Predictions of a model fitted to DFT for real and hypothetical materials

Pr2Co2O7 [Fd-3m]; ML-r²SCAN+U shifted to the HSE06 gap; ideal solar cell efficiency for a 0.5 μm thick absorber with direct absorption only: 21.2 %
monoclinic Cd2ZnTe3 [Cc]; ML-r²SCAN shifted to the HSE06 gap; ideal solar cell efficiency for a 0.5 μm thick absorber with direct absorption only: 25.4 %
rhombohedral Li3LaS3 [R-3]; ML-r²SCAN shifted to the HSE06 gap; ideal solar cell efficiency for a 0.5 μm thick absorber with direct absorption only: 0.0 %
monoclinic AgBiSi2S6 [C2/c]; ML-r²SCAN shifted to the HSE06 gap; ideal solar cell efficiency for a 0.5 μm thick absorber with direct absorption only: 11.4 %
monoclinic C10H8O4 [C2/c]; ML-r²SCAN+rVV10 shifted to the HSE06 gap; ideal solar cell efficiency for a 0.5 μm thick absorber with direct absorption only: 0.1 %
monoclinic Cd2ZnS3 [Cc]; ML-r²SCAN+rVV10 shifted to the HSE06 gap; ideal solar cell efficiency for a 0.5 μm thick absorber with direct absorption only: 14.9 %
monoclinic (NH4)2MgF4 [P2_1/c]; ML-r²SCAN+rVV10 shifted to the HSE06 gap; ideal solar cell efficiency for a 0.5 μm thick absorber with direct absorption only: 0.0 %
cubic Al2Se2O [Pa-3]; ML-r²SCAN+rVV10 shifted to the HSE06 gap; ideal solar cell efficiency for a 0.5 μm thick absorber with direct absorption only: 0.3 %
CsSbClF3 [Pbca]; ML-r²SCAN shifted to the HSE06 gap; ideal solar cell efficiency for a 0.5 μm thick absorber with direct absorption only: 0.0 %
rhombohedral RaSrSe2 [R-3m]; ML-r²SCAN shifted to the HSE06 gap+SOC; ideal solar cell efficiency for a 0.5 μm thick absorber with direct absorption only: 3.8 %
hexagonal Cs2TlInI6 [P6_3cm]; ML-r²SCAN+rVV10 shifted to the HSE06 gap; ideal solar cell efficiency for a 0.5 μm thick absorber with direct absorption only: 11.9 %
hexagonal Dy9S8F11 [P6_3/mmc]; ML-r²SCAN+rVV10 shifted to the HSE06 gap; ideal solar cell efficiency for a 0.5 μm thick absorber with direct absorption only: 1.8 %